# Learned estimates of DFT results for materials that may not exist (not first-principles results)

Calculations on Mo2Re7N14 [C2221] with ML-DFT (r2SCAN) yield a states at Fermi level of 0.168 per eV per atom.
With ML-r²SCAN+rVV10, we obtain for C4H6F4Li2As2O11Cl4 [P-1] a distance to the next conduction band of 0.06 eV.
Calculations on Sb2TeS2 [R3m] with ML-r²SCAN+rVV10 and r²SCAN yield a largest longitudinal d of 51.1 pC/N.
Calculations on RhPd3Zn4 [Pmmm] with ML-DFT (r2SCAN) yield a vibrational free energy (298 K) of -27 meV/atom.
Calculations on H35C26BrO10 [R32] with ML-r²SCAN+SOC yield a valence spin splitting of 0.04 meV.
With ML-r²SCAN+rVV10, we obtain for CsKPtSe2 [Imm2] a widest phonon gap of 24 cm-1.
With ML-hybrid DFT (HSE06), we obtain for the (100) facet of TiO(SeO3) [C2/c] (from the bulk band edges) an electron affinity of 3.80 eV.
Calculations on Mg3Rh2PdIn3 [P-62m] with ML-DFT (r2SCAN) yield a transverse sound speed of 2.25 km/s.